# Output of a DFT surrogate for materials that may not exist (not calculations)

Y2O2(PtO3) (Ama2) | ML-DFT (r2SCAN) | hole mass: 2.19 m_e
BiSnS2Cl (C2/m) | ML-r2SCAN+rVV10 | hole mass: 0.58 m_e
Mg3ZrO5 (P-1) | ML-DFT (r2SCAN) | hole mass: 2.55 m_e
GdMnIn2Ni2PbO10 (P-1) | ML-r2SCAN+U | hole mass: 1.96 m_e
C14H10FNO2 (P2_1) | ML-r2SCAN+rVV10, averaged at 300 K | mean hole mass: 9.1 mₑ
FeIn2GaAlO6N (P6_3mc) | ML-r2SCAN+U | hole mass: 4.7 m_e
Ra2Sm2NiTe2O12 (R-3) | ML-r2SCAN+U | hole mass: 5.6 m_e
Bi2GaZrVO9 (P1) | ML-r2SCAN+rVV10 | hole mass: 2.67 m_e
BeHgGe2As2P2 (I-4) | ML-HSE06 with spin-orbit coupling where it matters, averaged at 300 K, over all directions | mean hole mass in HSE06: 0.302 mₑ
Ge12H8F2P2O2 (P-1) | ML-r2SCAN+rVV10 | hole mass: 0.93 m_e
SnGeSiS6 (P2_1) | ML-r2SCAN+rVV10 | hole mass: 2.22 m_e
Ti2PoO6 (Pnma) | ML-DFT (r2SCAN) | hole mass: 2.78 m_e
Sr2InTaO6 (P2_1/c) | ML-DFT (r2SCAN) | hole mass: 3.6 m_e
PbAc2S4 (I-42d) | ML-r2SCAN+rVV10 | hole mass: 1.34 m_e
K3Rh(P2O4)2Cl2·4H2O (C2/m) | ML-DFT (r2SCAN) | hole mass: 17.2 m_e
Rb2HgB9Se9 (P-1) | ML-DFT (r2SCAN) | hole mass: 2.38 m_e
ordered SnTe0.5Se0.5 (Pmc2_1) | ML-r2SCAN+rVV10 | hole mass: 0.298 m_e
Mg5Cs2Sb6 (Pbam) | ML-r2SCAN+rVV10 | hole mass: 0.63 m_e
Y8ZnNi3F32 (C2/m) | ML-r2SCAN+U | hole mass: 25.6 m_e
Ca9(OH)16Te·H2O (Cm) | ML-r2SCAN+rVV10 | hole mass: 6.8 m_e
PdI2Br6 (C2/c) | ML-r2SCAN+rVV10 | hole mass: 2.45 m_e
Ca3AuI5 (P-3m1) | ML-r2SCAN+rVV10 | hole mass: 1.06 m_e
SrPO3 (P4_32_12) | ML-r2SCAN+U | hole mass: 4.1 m_e
SnNb4O11 (R32) | ML-DFT (r2SCAN) | hole mass: 3.5 m_e